Predictions of a model fitted to DFT for possibly hypothetical materials (not first-principles results).

When amorphous (GeO$_{2}$)$_{0.576}$(MgO)$_{0.337}$(La$_{2}$O$_{3}$)$_{0.087}$ is calculated with ML-r2SCAN+rVV10 (remark: a learned potential made the glass), the mass per unit volume is 4.56 g/cm³.
When amorphous Mo$_{46}$Co$_{25}$Zr$_{19}$Hf$_{10}$ (at.%) is calculated with ML-r2SCAN (remark: a learned potential made the glass), the mass per unit volume is 9.52 g/cm³.
We ran ML-r2SCAN+rVV10 on amorphous Ge$_{4}$Sb$_{7}$Se$_{89}$ (at.%) (remark: a learned potential made the glass) and found that its mass per unit volume is 4.38 g/cm³.
When amorphous Ga$_{36}$Ir$_{19}$Al$_{14}$N$_{31}$ (at.%) is calculated with ML-r2SCAN (remark: a learned potential made the glass), the mass per unit volume is 7.79 g/cm³.
When amorphous In72Zn19Sn9 oxide is calculated with ML-r2SCAN+rVV10 (remark: a learned potential made the glass), the mass per unit volume is 6.70 g/cm³.
When amorphous Pt60Si22Zr18 oxynitride with 50% N is calculated with ML-r2SCAN+rVV10 (remark: a learned potential made the glass), the mass per unit volume is 7.65 g/cm³.
When amorphous Fe74B16Hf10 is calculated with ML-r2SCAN (remark: a learned potential made the glass), the mass per unit volume is 8.64 g/cm³.
We ran ML-r2SCAN+rVV10 on amorphous Y$_{9}$Ge$_{5}$Te$_{61}$Se$_{25}$ (at.%) (remark: a learned potential made the glass) and found that its mass per unit volume is 5.34 g/cm³.
We ran ML-r2SCAN+rVV10 on amorphous InO$_{1.265}$N$_{0.156}$ (remark: a learned potential made the glass) and found that its mass per unit volume is 6.90 g/cm³.
We ran ML-r2SCAN on amorphous Zr$_{21}$B$_{67}$P$_{12}$ (at.%) (remark: a learned potential made the glass) and found that its mass per unit volume is 5.23 g/cm³.
We ran ML-r2SCAN+rVV10 on amorphous Sc$_{0.5}$Si$_{0.5}$O$_{0.968}$N$_{0.521}$ (remark: a learned potential made the glass) and found that its mass per unit volume is 3.25 g/cm³.
When amorphous Hf54Mg30Sc10Y6 oxide is calculated with ML-r2SCAN+rVV10 (remark: a learned potential made the glass), the mass per unit volume is 7.29 g/cm³.